MnFeCo4 [Cmmm]
functional: ML-r²SCAN
reflectance (550 nm): 54.7 %

cesium-I
functional: ML-r²SCAN
reflectance (550 nm): 50.0 %